Within ML-r2SCAN+rVV10 with HSE06 band edges, the SrZn2P2(10-11) [P-3m1]/Al2O3(0001) [R-3c] interface is found to have a valence band offset (SrZn2P2 relative to Al2O3) of 3.78 eV. the MgI2(0001) [P-3m1]/SrZnO2(001) [Pnma] interface was studied in ML-r2SCAN+rVV10 with HSE06 band edges, where its valence band offset (MgI2 relative to SrZnO2) equals -0.52 eV. the SrCaSi(100) [Pnma]/TaON(111) [P21/c] interface was studied in ML-r2SCAN+rVV10 with HSE06 band edges, where its valence band offset (SrCaSi relative to TaON) equals 2.79 eV. Within ML-r2SCAN+rVV10 with HSE06 band edges, P-4m2 AlInAs2(100) [zincblende (110)] on I4/mmm Ba2ZnN2(001), fit 2 is found to have a valence band offset (AlInAs2 relative to Ba2ZnN2) of -0.89 eV. Within ML-r2SCAN+rVV10 with HSE06 band edges, the ZrO2(001) [P42/nmc]/HfZrO4(110) [P-1] [baddeleyite (110)] interface is found to have a valence band offset (ZrO2 relative to HfZrO4) of -0.64 eV. Within ML-r2SCAN+rVV10 with HSE06 band edges, the BaTiO3(110) [P4mm]/LaAlO3(100) [Pm-3m] interface is found to have a valence band offset (BaTiO3 relative to LaAlO3) of -0.05 eV. the BeS(100) [F-43m]/ZnCr2O4(100) [Fd-3m] interface was studied in ML-r2SCAN+rVV10 with HSE06 band edges, where its valence band offset (BeS relative to ZnCr2O4) equals 0.68 eV. Within ML-r2SCAN+rVV10 with HSE06 band edges, the Cu2ZnGeTe4(001) [I-4]/ZrO2(001) [P42/nmc] interface is found to have a valence band offset (Cu2ZnGeTe4 relative to ZrO2) of 4.06 eV.